## C8H8INO (space group P2_1/c)
ML-r2SCAN+rVV10 results
predicted band gap: 3.0 eV

## TaAsRuO7 (space group Pnma)
ML-DFT (r2SCAN) results
predicted band gap: 0.5 eV

## Na2KC20Cl (space group C2/c)
ML-DFT (r2SCAN) results
predicted band gap: 0.0 eV

## SrLaSe2 (space group I41/amd)
ML-DFT (r2SCAN) results
predicted band gap: 0.0 eV

## YBeSiO5H (space group P2_1/c)
ML-r2SCAN+rVV10 results
predicted band gap: 5.9 eV

## NaNd2Ga2Tc3Sb6 (space group R3m)
ML-DFT (r2SCAN) results
remark: 4f levels left out
predicted band gap: 0.0 eV

## Al3CoFe4 (space group P4/mmm)
ML-DFT (r2SCAN) results
predicted band gap: 0.0 eV

## C12H16CoN2O8 (space group Imm2)
ML-r2SCAN+rVV10 results
predicted band gap: 1.7 eV

## Al3ZnSnPd2 (space group P3m1)
ML-DFT (r2SCAN) results
predicted band gap: 0.0 eV

## N7H10O2 (space group Fdd2)
ML-r2SCAN+rVV10 results
predicted band gap: 2.0 eV

## Y3Pd4Bi2 (space group P4/nmm)
ML-DFT (r2SCAN) results
predicted band gap: 0.0 eV

## MnPb2Rb3O6 (space group C2/m)
ML-DFT (r2SCAN) results
predicted band gap: 0.3 eV

## Na2TlWO8P (space group Ibca)
ML-DFT (r2SCAN) results
predicted band gap: 3.1 eV

## RbK3Cs2Ge4Cl14 (space group Cc)
ML-r2SCAN+rVV10 results
predicted band gap: 2.8 eV

## Sc4C (space group P3m1)
ML-r2SCAN+rVV10 results
predicted band gap: 0.0 eV

## RhMg3Y (space group P2_1/m)
ML-DFT (r2SCAN) results
predicted band gap: 0.0 eV